Surrogate-model predictions

Fd-3m YNi2(100) on Fm-3m TaC(100) | ML-r2SCAN+rVV10 | ideal work of separation (W_sep) 2.87 J m-2